Learned estimates of DFT results for possibly hypothetical materials (not calculations).

| formula | space group | functional | result |
|---|---|---|---|
| Sc₃InO₆ | P1̄, triclinic | ML-DFT (r2SCAN) | electronic contribution to the dielectric constant 4.18 |
| Ca3InFeCu9O15 | Pm | ML-r2SCAN+U and HSE06 | electronic contribution to the dielectric constant 4.97 |
| FrNaZn9Te3S7 | P-42m | ML-hybrid DFT (HSE06) | electronic contribution to the dielectric constant 5.54 |
| La4Mo3O12 | P-1 | ML-hybrid DFT (HSE06) | electronic contribution to the dielectric constant 5.19 |
| GeS₂ | P2₁/c, monoclinic | ML-DFT (r2SCAN) | optical dielectric constant calculated with r2SCAN 4.59 |
| ordered Na₀.₅Li₁.₅Sn₀.₇₅Ge₀.₂₅O₃ | P3̄m1, trigonal | ML-DFT (r2SCAN) | electronic contribution to the dielectric constant 3.26 |
| Y2FeSbO7 | Imma | ML-r2SCAN+U and HSE06 | electronic contribution to the dielectric constant 4.19 |
| C₁₂H₂₂O₂ | P2₁, monoclinic | ML-r2SCANh | electronic contribution to the dielectric constant 2.40 |
| FrCeCuTe3 | Cmcm | ML-hybrid DFT (HSE06) | electronic contribution to the dielectric constant 7.65 |
| Cs₃AsF₃ | C2/c, monoclinic | ML-DFT (r2SCAN) | optical dielectric constant calculated with r2SCAN 3.04 |
| KGdMoWO8 | C2/c | ML-hybrid DFT (HSE06) | electronic contribution to the dielectric constant 3.61 |
| Ti₂Sn₂SO₇ | P1, triclinic | ML-PBE0 | electronic contribution to the dielectric constant 4.95 |
| SrP₂ | C2/c, monoclinic | ML-DFT (r2SCAN) | optical dielectric constant calculated with r2SCAN 8.7 |
| MnSnO₄ | P2/m, monoclinic | ML-r2SCAN+rVV10 and PBEsol+U | electronic contribution to the dielectric constant 7.62 |
| GeTi₂O₆ | Pnnm, orthorhombic | ML-HSE06, on the structure from r2SCAN | electronic contribution to the dielectric constant 5.23 |
| AgCuB₂S₄ | I4̄2m, tetragonal | ML-DFT (r2SCAN) | optical dielectric constant calculated with r2SCAN 7.39 |